Values estimated by a neural network for known or invented materials (not simulated directly):

When Co2Fe3Hf2IrSc [Cm] is calculated with ML-r²SCAN, the upper limit of the phonon spectrum is 309 cm^-1.